Surrogate-model predictions

formula  method  remark  work of interfacial separation [J m⁻²]
rhombohedral CaMgC$_{2}$O$_{6}$(10$\bar{1}$1) grown on cubic rubidium selenide (111)  ML-estimated r2SCAN+rVV10  -  0.55
rutile iridium oxide (110) grown on cubic yttrium dihydride (111)  ML-estimated r2SCAN+rVV10  -  4.52
Fm-3m CoSi2(111) on P213 CoSi(100)  ML-estimated r2SCAN+rVV10  -  3.09
tetragonal Ta$_{2}$Ni(110) grown on tetragonal Ba$_{2}$ZrO$_{4}$(001)  ML-estimated r2SCAN+rVV10  this method failed a lab check: work of separation  1.99